Properties predicted by machine learning for materials that may not exist (not calculations):

Crystal, Functional, Remark, Static relative permittivity
a-H59Hf18C13N10 (ρ = 2.217 g/cm³), ML-r2SCAN meta-GGA, a learned potential made the glass, 13.2
a-Al2O3-ZrO2 (molar ratio 92.3:7.7), ML-r2SCAN meta-GGA, a learned potential made the glass, 9.1
"a-Nb2O5–Al2O3 (56 mol% Nb2O5, 44 mol% Al2O3)", ML-r2SCAN meta-GGA, a learned potential made the glass, 15.1
amorphous Ti54Ge46 oxide, ML-r2SCAN meta-GGA, a learned potential made the glass, 13.9
"a-SnO2–Al2O3–SiO2 (73.9 mol% SnO2, 21.2 mol% Al2O3, 4.8 mol% SiO2)", ML-r2SCAN meta-GGA, a learned potential made the glass, 12.4
a-Ge50Se33Te17, ML-r2SCAN meta-GGA, a learned potential made the glass, 24.8
"a-HfO2–SrO–La2O3 (73.6 mol% HfO2, 22.8 mol% SrO, 3.6 mol% La2O3)", ML-r2SCAN meta-GGA, a learned potential made the glass, 17.4
amorphous Ge65Sr35 oxide, ML-r2SCAN meta-GGA, a learned potential made the glass, 9.8